Estimated by a model fitted to DFT

1. orthorhombic Nb2B3 (010) deposited on CsCl-type TiRe (110): ML-r²SCAN+rVV10 work of interfacial separation 4.6 J m-2
2. apatite Ca5P3O12F (0001) deposited on trigonal BaMg2Bi2 (0001): ML-r²SCAN+rVV10 work of interfacial separation 0.9 J m-2
3. interface between In (101) and SrMoO4 (112): ML-r²SCAN+rVV10 (remark: this method failed a lab check: a work of adhesion's change between two substrates) work of separation (WoS) 0.5 J m-2
4. C11b TaNi2 (112) deposited on cubic V3Sb (100): ML-r²SCAN+rVV10 work of interfacial separation 4.2 J m-2
5. tetragonal Ni3P (110) deposited on hexagonal AuSn (0001): ML-r²SCAN+rVV10 work of interfacial separation 2.1 J m-2
6. orthorhombic TiSi (210) deposited on tetragonal Fe2B (101): ML-r²SCAN+rVV10 work of interfacial separation 3.6 J m-2
7. hexagonal HfB2 (10-11) deposited on tetragonal Ga2Te5 (121): ML-r²SCAN+rVV10 (remark: this method failed a lab check: work of separation) work of interfacial separation 1.7 J m-2
8. γ-Ni (100) deposited on trigonal Se (10-10): ML-r²SCAN+rVV10 (remark: this method failed a lab check: work of separation) work of interfacial separation 3.3 J m-2
9. Fm-3m Co2MnSi(110) on Pm-3m SrHg(110): ML-r²SCAN+rVV10 work of interfacial separation 2.2 J m-2
10. interface between CuPd (110) and ReB2 (10−10): ML-r²SCAN+rVV10 (remark: this method has passed no lab check, and failed one on pairs that react) work of separation (WoS) 4.3 J m-2
11. γ-Ni (111) deposited on cubic AuZn (111): ML-r²SCAN+rVV10 work of interfacial separation 3.1 J m-2
12. Pnma Cr3C2(100) on P6/mmm SrAg5(10-10): ML-r²SCAN+rVV10 work of interfacial separation 2.3 J m-2
13. tetragonal Fe2B (101) deposited on trigonal SnS2 (0001): ML-r²SCAN+rVV10 (remark: this method failed a lab check: work of separation) work of interfacial separation 1.6 J m-2
14. I4/mcm CuAl2(101) on Pm-3m YbPd(110): ML-r²SCAN+rVV10 work of interfacial separation 2.6 J m-2
15. B1 NdTe (100) deposited on tetragonal Cs2HgO2 (001): ML-r²SCAN+rVV10 (remark: this method failed a lab check: work of separation) work of interfacial separation 0.5 J m-2
16. tetragonal ZrSiS (001) deposited on NaCl-type NaI (100): ML-r²SCAN+rVV10 (remark: this method failed a lab check: work of separation) work of interfacial separation 0.2 J m-2
17. orthorhombic Mo2C (101) deposited on hexagonal Ti2InN (10-10): ML-r²SCAN+rVV10 work of interfacial separation 2.5 J m-2
18. Fm-3m Co2MnSi(110) on Pa-3 FeS2(100): ML-r²SCAN+rVV10 (remark: this method failed a lab check: work of separation) work of interfacial separation 2 J m-2
19. W5Si3-type V5Si3 (110) deposited on orthorhombic Nb2B3 (010): ML-r²SCAN+rVV10 work of interfacial separation 5.2 J m-2
20. C11b TaNi2 (112) deposited on trigonal IrGe4 (10-11): ML-r²SCAN+rVV10 work of interfacial separation 4 J m-2
21. orthorhombic Pd2B (101) deposited on hexagonal Hf2S (10-10): ML-r²SCAN+rVV10 work of interfacial separation 2.8 J m-2
22. body-centered cubic Na (110) deposited on cubic PbSe (110): ML-r²SCAN+rVV10 (remark: this method failed a lab check: work of separation) work of interfacial separation 0.7 J m-2
23. cubic CaO (100) deposited on tetragonal Si3Ge (110) [diamond structure (100)]: ML-r²SCAN+rVV10 work of interfacial separation 1.2 J m-2
24. tetragonal Pt2Si (101) deposited on monoclinic NbSe3 (001): ML-r²SCAN+rVV10 work of interfacial separation 1.1 J m-2
25. cubic Sr3SnO (100) deposited on tetragonal Na2HgO2 (001): ML-r²SCAN+rVV10 (remark: this method failed a lab check: work of separation) work of interfacial separation 0.9 J m-2
26. cubic SrTl (111) deposited on hexagonal WS2 (0001): ML-r²SCAN+rVV10 (remark: this method failed a lab check: work of separation) work of interfacial separation 1 J m-2
27. tetragonal NbTe4 (100) deposited on tetragonal Pt2Si (112): ML-r²SCAN+rVV10 work of interfacial separation 1 J m-2
28. cubic LuPd (111) deposited on monoclinic CoGe (110): ML-r²SCAN+rVV10 work of interfacial separation 3.1 J m-2
29. Pmn21 WTe2(001) on Pmmn Ag3Sn(100): ML-r²SCAN+rVV10 work of interfacial separation 0.6 J m-2
30. Fe2P-type Pd2Si (11-21) deposited on hexagonal Sr (10-10): ML-r²SCAN+rVV10 work of interfacial separation 2.1 J m-2
31. Fm-3m Cu(111) on Pm-3m LaPd3(111): ML-r²SCAN+rVV10 work of interfacial separation 2.8 J m-2
32. cubic ScNiSb (110) deposited on tetragonal ThOS (001): ML-r²SCAN+rVV10 work of interfacial separation 0.9 J m-2